Read every value below as a machine-learned estimate of what the stated method would give, not as a calculation or measurement. Some random noise has been added.

For reference, the ML-predicted r2SCAN+rVV10 relaxed separation work for WB(110) (α-MoB structure) covered first with Mn at 8.9 atoms per nm² and then with NiAl(110) (remark: this method has passed no lab check, and failed one on pairs that react) is 3.94 J/m2.
For the Sb(0001)/Re-ended ReB2(0001) (rhenium diboride structure) stack with an amount of C equivalent to 0.57 ML between the layers (remark: this method has passed no lab check, and failed one on pairs that react), the work of separation (relaxed, with the impurity staying on whichever surface gives the lower energy) at the ML-predicted r2SCAN+rVV10 level of theory is 1.3 J/m².
ML-predicted r2SCAN+rVV10 puts the separation energy per unit area (after relaxation, impurity kept on the side that minimizes the energy) for the AgMg(110)/rhombohedral MoB2-type MoB2(10-14) interface after the addition of N at a coverage of 1 ML (remark: this method has passed no lab check, and failed one on pairs that react) at 2.9 J/m2.
The ML-predicted r2SCAN+rVV10 functional places the relaxed film-substrate work of separation for Nb(110) on YB-ended aluminium diboride-type YB2(11-21) with Mg impurities at 2.1e14 cm⁻² where the two meet (remark: this method has passed no lab check, and failed one on pairs that react) at 3.1 J/m².
For Al3Sc(111) on rock salt-type ZrC(001) with 3/4 ML of H where the two meet (remark: not checked against measurements), ML-predicted r2SCAN gives the interfacial work of separation as 1.17 J/m².
ML-predicted r2SCAN | the Ag(001)/rock salt-type TaN(110) junction incorporating 3.7e14 atoms/cm² of O (remark: not checked against measurements) | relaxed separation work | 0.8 J/m²
Density functional theory with ML-predicted r2SCAN puts the film-substrate work of separation (including relaxation, with the impurity remaining on the surface where it is more stable) for Ca(111) on Al-ended 211 MAX-type Ti2AlC(0001) with 5.2 atoms/nm² of F trapped beneath the film (remark: not checked against measurements) at 1.4 J/m².
Entry for the Os(0001)/PtCoO2(01-12) (delafossite structure) stack with S at 0.42 monolayer coverage between the layers (remark: this method has passed no lab check, and failed one on pairs that react): ML-predicted r2SCAN+rVV10 interfacial work of separation (both surfaces relaxed, impurity retained by the one that binds it more strongly) = 0.37 J/m2.
Next is Ni2Si(210) (Co2Si structure) coated with Cu(111), with 3.2 H atoms per square nanometre at the boundary (remark: not checked against measurements), where ML-predicted r2SCAN puts the work of separation at about 2.4 J/m2.
The predicted work of separation (relaxed, with the impurity staying on whichever surface gives the lower energy) for a layer of Rh(001) on a substrate of ScPO4(100) (zircon structure) with F at an areal density of 4.4 nm^-2 sandwiched between them (remark: not checked against measurements), using ML-predicted r2SCAN, is 0.85 J/m².
Next is the Ir(111)/spinel-type ZnGa2O4(001) stack with an amount of S equivalent to 0.19 ML between the layers (remark: not checked against measurements), where ML-predicted r2SCAN puts the relaxed separation energy per unit area at about 0.1 J/m².
The film-substrate work of separation (including relaxation, with the impurity remaining on the surface where it is more stable) that ML-predicted r2SCAN assigns to an interface holding 7.0 atoms of S per square nanometre between Pd(001) and polar orthorhombic hafnia-type HfO2(210) (remark: not checked against measurements) is about 0.2 J/m2.
With exchange and correlation described by ML-predicted r2SCAN+rVV10, the relaxed interfacial work of separation for the Sb(0001)/NiGe(011) (MnP structure) interface after the addition of H impurities at 1.2e15 cm⁻² (remark: this method has passed no lab check, and failed one on pairs that react) is about 0.57 J/m2.
This section concerns Pd(111) on MoB(112) (α-MoB structure) with an amount of C equivalent to 0.53 ML trapped beneath the film (remark: not checked against measurements), whose relaxed work of separation (impurity left on the energetically preferred surface) in ML-predicted r2SCAN is 2.69 J/m².
Note that the ML-predicted r2SCAN relaxed work of separation (impurity left on the energetically preferred surface) for a layer of Nb(110) on a substrate of ζ-Fe2N-type Mo2C(111) with 1.3e15 atoms/cm² of N sandwiched between them (remark: not checked against measurements) is 0.9 J/m2.
ML-predicted r2SCAN predicts the impurity-modified work of separation for In(101) bonded to B-ended aluminium diboride-type MgB2(0001) with 1.12 ML of Si in between (remark: not checked against measurements) to be 0.54 J/m².
